Surrogate-model predictions

| Compound | Theory | Remark | Ideal work of separation [J m-2] |
|---|---|---|---|
| Pt2Si (101) (I4/mmm) on an YSi (001) (Cmcm) substrate | ML-r²SCAN+rVV10 | - | 2.8 |
| MnGa (001) (P4/mmm) on a TaN (100) (Fm-3m) substrate | ML-r²SCAN+rVV10 | - | 2.98 |
| CuInS2 (101) (I-42d) on a CaZnF4 (112) (I41/a) substrate | ML-r²SCAN+rVV10 | - | 0.72 |
| Mo2C (111) (Pbcn) on a TbZn (100) (Pm-3m) substrate | ML-r²SCAN+rVV10 | - | 3.85 |
| Fm-3m TiC(100) on Pnnm OsSb2(110) | ML-r²SCAN+rVV10 | this method failed a lab check: work of separation | 1.09 |
| YPt3 (111) (Pm-3m) on a Ni3Se2 (10-11) (R32) substrate | ML-r²SCAN+rVV10 | - | 1.93 |
| BaS3 (001) (P-421m) on a HfGeO4 (001) (I41/a) substrate | ML-r²SCAN+rVV10 | - | 0.59 |
| CrB4 (100) (Pnnm) on a NaCl (100) (Fm-3m) substrate | ML-r²SCAN+rVV10 | this method failed a lab check: work of separation | 1.38 |
| AlP (100) (F-43m) on a PbTiO3 (110) (Pm-3m) substrate | ML-r²SCAN+rVV10 | - | 1.36 |
| CuInSe2 (110) (I-42d) on a MgGeAs2 (110) (I-42d) substrate | ML-r²SCAN+rVV10 | - | 1.26 |
| RbF (100) (Fm-3m) on a KO (110) (Cmce) substrate | ML-r²SCAN+rVV10 | - | 0.34 |
| HfMo2 (100) (Fd-3m) on a ScPd3 (100) (Pm-3m) substrate | ML-r²SCAN+rVV10 | - | 4.33 |